Machine-learning estimates for real and hypothetical materials

| formula | space group | case | method | result |
|---|---|---|---|---|
| V7MoN8 | P-6m2, hexagonal | (10-10)-oriented surface | an ML model of the study of adsorption in HSE06+D4 (starting from r2SCAN's structures) | energy of adsorption of CO from the D4-corrected HSE06 hybrid functional -2.60 eV |
| Ti5MoN6 | P-3m1, trigonal | (01-12)-oriented surface | ML-RPBE | RPBE Ead(CO) -1.15 eV |
| W3RhB3 | Cmcm, orthorhombic | (010)-oriented surface | an ML model of the study of adsorption in HSE06 (starting from r2SCAN's structures) | DFT-HSE06 adsorption energy of atomic hydrogen -0.86 eV |
| Zr2V4Ga3C3 | C2/c | (110) surface | ML-RPBE | hydrogen adsorption energy calculated with the RPBE functional -0.63 eV |
| HfZrBiAs | P3m1, trigonal | (01-12)-oriented surface | ML-RPBE | hydrogen adsorption energy calculated with the RPBE functional -0.69 eV |
| TiRh4Zn3 | Im-3m, cubic | (110)-oriented surface | an ML model of the study of adsorption in HSE06 (starting from r2SCAN's structures) | E_ads of CO (HSE06) -2.19 eV |
| W5ZnAu2 | I4/mcm, tetragonal | (100)-oriented surface | an ML model of the study of adsorption in HSE06+D4 (starting from r2SCAN's structures) | N* adsorption energy ΔE_ads (hybrid DFT, HSE06+D4) -1.83 eV |
| WNiCu2 | Pm, monoclinic | (10-1)-oriented surface | an ML model of the study of adsorption in HSE06+D4 (starting from r2SCAN's structures) | energy of adsorption of CO from the D4-corrected HSE06 hybrid functional -2.24 eV |
| BaCaN | F-43m, cubic | (110)-oriented surface | ML-DFT (r2SCAN) | H adsorption energy (r2SCAN) -0.91 eV |
| La2Fe4Ni3SnSb10 | Amm2, orthorhombic | (010)-oriented surface | ML-DFT (r2SCAN) | *CO adsorption energy ΔE from r2SCAN -1.51 eV |
| Ti4GaInN2 | P-6m2, hexagonal | (10-12)-oriented surface | ML-RPBE | RPBE Ead(OH) -1.91 eV |
| Ti3V18Nb3Hg5Cd | Cmm2, orthorhombic | (001)-oriented surface | an ML model of the study of adsorption in HSE06+D4 (starting from r2SCAN+rVV10's structures) | energy of adsorption of CO from the D4-corrected HSE06 hybrid functional -0.90 eV |
| Os2MnSi | Fm-3m | (110) surface | an ML model of the study of adsorption in HSE06+D4 (starting from r2SCAN's structures) | energy of adsorption of OH from the D4-corrected HSE06 hybrid functional -0.59 eV |
| AgCd2InSe4 | Pnma, orthorhombic | (001)-oriented surface | ML-RPBE | hydrogen adsorption energy calculated with the RPBE functional 1.06 eV |
| Cu2HgGeTe3O | Cm, monoclinic | (010)-oriented surface | ML-RPBE | hydrogen adsorption energy calculated with the RPBE functional 0.36 eV |
| NiRuZnGa | Pmmm, orthorhombic | (001)-oriented surface | ML-RPBE | hydrogen adsorption energy calculated with the RPBE functional -0.41 eV |